Approximate values from a learned model for real and hypothetical materials.

1. AlN [P63mc], interstitial N: ML-r2SCAN (remark: further charges may be stable) (0/-) CTL above the VBM 2.8 eV
2. bilayer CaBi2Se4: ML-r2SCAN+rVV10 (remark: this method failed a lab check) separation work 0.29 J m-2